# Properties predicted by machine learning for real and hypothetical materials (not calculations)

When ZnBAsSe (R3m, no. 160) is calculated with ML-r2SCAN meta-GGA, the lattice contribution to the thermal conductivity at 300 K (directional average, single isotope per element, r2SCAN + BTE) is 34 W/m-K.
When BaHf0.75Ti0.25O3/LaAl0.25Sc0.75O3 on PbSnO3(001) is calculated with an ML model of a dielectric-dependent hybrid with spin–orbit coupling (remark: this method failed a lab check), the conduction band offset ΔEc (positive if lower in BaHf0.75Ti0.25O3) is 1.9 eV.